ML estimates (not simulated directly):

According to ML-DD-r²SCANH with spin-orbit coupling, tetragonal PoSeSr$_2$ (P4/nmm, No. 129) has an estimated band gap of 2.47 eV.
At the ML-r²SCAN level, rhombohedral CeK$_2$O$_{12}$Te$_3$ (R$\bar{3}$m, No. 166) shows a mean electron mass of 1.87 electron masses.
According to ML-r²SCAN+rVV10 with HSE06 band edges, the Ta$_2$Se/monolayer Bi$_2$Se$_3$ contact (remark: this method failed a lab check) has an electron barrier of -0.78 eV.
According to ML-r²SCAN, ZrCr4PbO14 (P-1) has a hole mass of 9.8 m_e.
At the ML-r²SCAN level, monoclinic sodium niobium oxide (P2$_1$, No. 4) shows a shear modulus of 53 GPa.
At the ML-r²SCAN level, Ti2NbFe4Ru2Ge3 (I4/mmm) shows an energy of formation of -0.33 eV per atom.
At the ML-r²SCAN+rVV10 with HSE06 band edges level, Ba$_2$Nb$_5$O$_9$(001) [P4/mmm] on a Ba$_2$BiSbO$_6$(11$\bar{2}$0) [R$\bar{3}$] substrate (remark: this method failed a lab check) shows an electron barrier of 0.48 eV.
According to ML-r²SCAN, O3-potassium chromite (temperature: 300 K) has an isotopically pure lattice thermal conductivity of 22.8 W/(m K).
According to ML-r²SCAN, tetragonal B$_4$BaLa$_4$ (P4$_2$/n, No. 86) has a plasma frequency of 2.00 eV.
According to ML-r²SCAN+rVV10, antimony-boron-tellurium-selenium glass (21 at.% Sb, 35 at.% B, 31 at.% Te and 13 at.% Se) (remark: a learned potential made the glass) has a formation energy of -0.01 eV/atom.
At the ML-r²SCAN level, rhombohedral AsLaRh$_2$ (R3, No. 146) shows a plasma frequency of 1.64 eV.
According to ML-r²SCAN, orthorhombic CaMgN$_3$Ta (Cmcm, No. 63) (remark: without LO-TO splitting) has a top optical phonon of 842 cm⁻¹.
According to ML-r²SCAN, Pb4TiSn2TeO13 (P21) (temperature: 300) has a mean lattice thermal conductivity with one isotope of each element at 300 K by the Boltzmann equation in r2SCAN of 0.95 W/(m K).
According to ML-r²SCAN with HSE06's shift, aluminum-germanium-arsenic-tellurium glass (10 at.% Al, 53 at.% Ge, 19 at.% As and 18 at.% Te) (remark: a learned potential made the glass; this method failed a lab check) has an estimated Tauc gap of 0.57 eV.
At the ML model of a dielectric-dependent hybrid+SOC level, the SrZr$_{0.5}$Sn$_{0.5}$O$_3$/Ba$_{0.5}$Pb$_{0.5}$SnO$_3$ heterojunction, coherently strained to (001)-oriented KTaO$_3$ (remark: this method failed a lab check) shows an electron barrier from the first layer into the second of -2.90 eV.
At the ML-r²SCAN+U level, monoclinic B$_2$F$_8$Mo (C2/c, No. 15) shows a bulk modulus of 11.9 GPa.